| crystal | symmetry | system | method | remark | result |
|---|---|---|---|---|---|
| hexagonal MoMn₂ZrSe₄S₄ | P-6m2 | neutral vacant Mo site (VMo), Mo-rich | ML-DFT-r2SCAN | - | formation enthalpy 5.48 eV |
| orthorhombic actinium indium selenide (Ac₃InSe₆) | Cmc2₁ | - | ML-DFT-r2SCAN | - | estimated bandgap 2.11 eV |
| Zr2MoBN | P4/nmm | (110) surface | ML-DFT-r2SCAN | - | electron work function 3.72 eV |
| Ga2In5IrO12 | R3 | - | ML-DFT-HSE06 | - | E_form -1.56 eV per atom |
| orthorhombic calcium magnesium copper telluride (CaMgCuTe) | Cmc2₁ | - | ML-DFT-r2SCAN | - | bulk elastic modulus 43.0 GPa |
| fcc Al(111)/hexagonal CuS(0001) junction | - | - | ML-r²SCAN+rVV10 | this method failed a lab check | ideal work of separation 1.76 J m⁻² |
| emplectite (CuBiS₂) | - | O atom occupying a Bi lattice site (OBi), under the most favorable growth conditions for the defect | ML-r²SCAN+rVV10 with HSE06 band edges | further charges may be stable | midgap formation energy 2.27 eV |
| LiGa3Te5 | P213 | - | ML-r²SCAN and r²SCAN+rVV10 | - | high-frequency dielectric constant 9.0 |
| monoclinic lanthanum niobium tin oxide (LaNbSn₃O₈) | C2/c | - | ML-DFT-r2SCAN | - | total (electronic + ionic) dielectric constant 22.1 |
| monoclinic Sc₁₂Zr₂PuK₆Te₃ | C2/m | - | ML-r²SCAN+rVV10 | - | estimated bandgap 0.00 eV |
| orthorhombic holmium cobalt germanide (Ho₂CoGe₆) | Amm2 | - | ML-DFT-r2SCAN | 4f levels left out | estimated bandgap 0.00 eV |
| ML InSe/Tl(10-10) | - | - | ML-r²SCAN+rVV10 with HSE06 band edges | this method failed a lab check | n-type Schottky barrier height 0.07 eV |
| hexagonal titanium thallium nickel sulfide (Ti₃Tl₂NiS₆) | P6₃/mmc | - | ML-DFT-r2SCAN | - | bulk elastic modulus 67 GPa |
| monoclinic SbSe₄I | C2/m | - | ML-DFT-r2SCAN | - | bulk elastic modulus 17.1 GPa |
| trigonal calcium iridium antimonide (Ca₂Ir₆Sb) | P-3 | (10-12) facet | ML-DFT-r2SCAN | - | electron work function 4.04 eV |
| hexagonal Ti₁₂Ta₃Ge₂P₁₂C | P6₃mc | - | ML-DFT-r2SCAN | - | bulk elastic modulus 161 GPa |
| trigonal lithium copper niobium iodide (LiCu₂NbI₄) | P3₁ | (10-11) facet | ML-DFT-r2SCAN | - | surface formation energy 0.07 J m⁻² |
| monoclinic Ba₃MnSn₃Te₃Pd₃ | C2/m | - | ML-DFT-r2SCAN | - | bulk elastic modulus 50.0 GPa |
| Al₂O₃(0001) (corundum structure) covered by Na(110) | - | - | ML-r²SCAN+rVV10 with HSE06 band edges | - | n-type Schottky barrier height 3.02 eV |
| orthorhombic strontium iridium boride (Sr₂IrB₁₀) | Pbam | - | ML-DFT-r2SCAN | - | unscreened plasma frequency 2.40 eV |
| hexagonal tungsten diselenide | P6₃/mmc | H interstitial (Hᵢ) | an ML model of the study of a defect (r²SCAN+rVV10, against HSE06's band edges) | further charges may be stable | defect formation enthalpy at mid-gap EF under the growth conditions most favourable to the defect 1.71 eV |
| La2Zn3Si6 | Cmcm | - | ML-DFT-r2SCAN | - | estimated bandgap 0.00 eV |
| SrO(110) (rock salt type) covered by Ru(0001) | - | - | ML-r²SCAN+rVV10 | this method failed a lab check | ideal work of separation 1.42 J m⁻² |
| Pd(111) on HfC(110) (rock salt structure) | - | - | ML-r²SCAN+rVV10 | this method failed a lab check | ideal work of separation 4.63 J m⁻² |
| triclinic C₁₇H₁₄Cl₂O₃ | P-1 | - | ML-r²SCAN+rVV10 | - | estimated bandgap 2.89 eV |
| K dissolved in Co (hcp) at 600 K | - | - | ML-DFT-r2SCAN | - | intergranular segregation free energy -1.75 eV |
| triclinic titanium gallium nickel oxide (Ti₃Ga₁₁Ni₂O₂₄) | P1 | - | ML-r²SCAN+U+rVV10 | without LO-TO splitting | ω_max(Γ) 784 cm-1 |
| trigonal lithium cobalt iron sulfide (Li₃CoFeS₄) | P3 | neutral vacant S site (VS), S-rich | ML-DFT-r2SCAN | - | formation enthalpy 3.27 eV |
| rhombohedral Si₃Ir₂Se₃(10-11) | R-3 | - | ML-DFT-r2SCAN | - | surface formation energy 1.16 J m⁻² |
| melt-quenched amorphous S₀.₈₁Ga₀.₁₂As₀.₀₇ | - | - | ML-r²SCAN+D3 | a learned potential made the glass | ΔEf -0.13 eV per atom |
| ML α-In₂Se₃ (octahedral In down)/NbC(100) | - | - | ML-r²SCAN+rVV10 | - | unrelaxed work of adhesion 0.87 J m⁻² |
| a-ZrO₂ with a Zr₃Sb metal gate | - | - | ML-DFT-r2SCAN | a learned potential made the glass; this method failed a lab check | effective metal work function 3.67 eV |